Q: What does ML-DFT (r2SCAN) give for a-Sr0.81W0.19O1.38 (remark: a learned potential made the glass)?
A: The static relative permittivity εr is 13.

Q: What does ML-DFT (r2SCAN) give for a Cl5 Lu3 O5 Sb2(001) slab in P21/m, no. 11?
A: The VBM depth below vacuum is 7.3 eV.

Task: estimate the ML-DFT (r2SCAN) result for Rb2TiSe3 in Cmcm.
Answer: modulus of rigidity (G) 11 GPa

Q: What does ML-DFT (r2SCAN) give for La2Hg5Ge3 in Cmmm?
A: The modulus of rigidity (G) is 21 GPa.